Estimates, from a fitted model

compound | ML-estimated Debye temperature θ_D [K]
Mg<sub>3</sub>In = 280
PrCuSeO = 272
Ho2CdGe2 (P4/mbm) = 291
NiBi<sub>2</sub>Rh = 194
Cr<sub>3</sub>Ru<sub>5</sub> = 426
TaNbW = 291
LuZn<sub>4</sub>Ge<sub>2</sub> = 315
Lu0.12Sc0.88MnSi (Pnma) = 456
BeAgBi = 191
Gd<sub>3</sub>CoSi<sub>2</sub> (#62) = 285
Sr<sub>4</sub>Mn<sub>5</sub>As<sub>6</sub> = 269
As2Ru2S = 396
Ba2CuS0.55W0.45O6 = 324
Be<sub>13</sub>Zr = 993
Li<sub>2</sub>Si<sub>5</sub> = 532
Yb<sub>2</sub>TeO<sub>2</sub> = 252